Output of a DFT surrogate for materials that may not exist (not calculations)

ML-r²SCAN predicts that KSb(CO<sub>3</sub>)<sub>2</sub> (space group C2/c) has an energy separation to the next conduction band of 0.00 eV.
ML-r²SCAN gives Sr2SnF6 (space group Cmce) an energy separation to the next conduction band of 0.10 eV.
ML-r2SCAN+rVV10 gives K4Al2At3Br3Cl2 (space group P1) an energy separation to the next conduction band of 0.67 eV.
ML-r2SCAN+rVV10 predicts that BaLaAuSeS<sub>2</sub> (space group Cmcm) has an energy separation to the next conduction band of 0.07 eV.
ML-r2SCAN+rVV10 predicts that LaAuSnTe<sub>3</sub> (space group Pnma) has an energy separation to the next conduction band of 0.02 eV.
ML-r²SCAN gives KScO<sub>2</sub> (space group R-3m) an energy separation to the next conduction band of 2.24 eV.
ML-r2SCAN+rVV10 predicts that Na3C3Br3N6O4 (space group P21/c) has an energy separation to the next conduction band of 0.00 eV.
ML-r2SCAN+rVV10 gives InH28C24SN6Cl3 (space group P-1) an energy separation to the next conduction band of 0.17 eV.
ML-r²SCAN gives CrTiO<sub>4</sub>(SeO<sub>4</sub>) (space group P1) an energy separation to the next conduction band of 0.07 eV.
ML-r²SCAN predicts that KNi2AlO6 (space group P63/m) has an energy separation to the next conduction band of 0.02 eV.
ML-r2SCAN+rVV10 predicts that NaClO<sub>2</sub>·3H<sub>2</sub>O (space group P-1) has an energy separation to the next conduction band of 0.35 eV.
ML-r²SCAN gives ordered K<sub>1.5</sub>Na<sub>0.5</sub>BeH<sub>4</sub> (space group P-3m1) an energy separation to the next conduction band of 0.71 eV.